Formula & Symmetry & System & Method & Remark & Result \\
\hline
rhombohedral BaSr$_2$P$_2$O$_8$ & R3m & - & ML-DFT (r2SCAN) & - & m$_e$* 0.64 m_e \\
V3W on amorphous HfO2 & - & - & ML-DFT (r2SCAN) & a learned potential made the glass; this method failed a lab check & effective work function 3.77 eV \\
monoclinic Sr$_3$SiGeO$_7$ & P2 & - & ML-r2SCANh & - & formation energy per atom -2.98 eV/atom \\
Fddd TiGe2(111) on P21/c La2Si2O7(011) & - & - & ML-r2SCAN+rVV10 & this method failed a lab check & interfacial work of separation 0.73 J m-2 \\
orthorhombic niobium titanium nitride (Nb$_2$TiN) & Cmmm & (100) surface & ML-DFT (r2SCAN) & - & surface energy 2.21 J m-2 \\
β-In0.25Ga1.75O3/β-Al1.25In0.5Ga0.25O3 on β-Ga2O3(−201) & - & - & an ML model of a dielectric-dependent hybrid + spin-orbit coupling & this method failed a lab check & CBO (second layer − the first layer) 0.67 eV \\
triclinic PdAl$_7$Mn$_7$Ta$_4$Ba$_{14}$S$_{43}$ & P1 & at 300 kelvin & ML-DFT (r2SCAN) & - & lattice thermal conductivity without isotope scattering 0.64 W/(m K) \\
MoSeS & R3m & Pd on Mo's site & ML-hybrid DFT (HSE06) & further charges may be stable & acceptor ionization energy (0/-1) 0.55 eV \\
monolayer BiOCl/Ru (10$\bar{1}$1) interface & - & - & ML-r2SCAN+rVV10 with HSE06 band edges & this method failed a lab check & n-type SBH -0.31 eV \\
amorphous Si$_{0.53}$K$_{0.35}$P$_{0.12}$O$_x$ & - & - & ML-DFT (r2SCAN) & a learned potential made the glass & static relative permittivity ε$_r$ 5.58 \\
rhombohedral magnesium vanadium oxide (MgVO$_3$) & R3c & - & ML-r2SCAN+U & - & m$_e$* 2.70 m_e \\
AlZn2ZrIr4 & R-3m & - & ML-DFT (r2SCAN) & - & predicted energy band gap 0.00 eV \\
tetragonal C$_4$N$_5$S$_3$ & P4$_1$22 & - & ML-DFT (r2SCAN) & - & static dielectric constant ε$_0$ 5.70 \\
amorphous WHfO$_x$ (W:Hf = 85:15) & - & - & ML-r2SCAN+rVV10 & a learned potential made the glass & E$_{form}$ -2.41 eV/atom \\
triclinic Pt$_3$Ir$_6$Sn$_3$ReSc$_4$ & P1 & - & ML-DFT (r2SCAN) & - & predicted energy band gap 0.00 eV \\
Cs2KAuGe4 & Pmmn & Cs vacancy & ML-r2SCAN with HSE06 band edges & further charges may be stable & acceptor ionization energy (0/-1) 0.08 eV \\